Estimated by a model fitted to DFT

ML-estimated r2SCAN+rVV10 run on lanthanum monosulfide (100)/zinc indium telluride (100) interface (remark: this method failed a lab check: work of separation) finished: separation work = 0.84 J m⁻²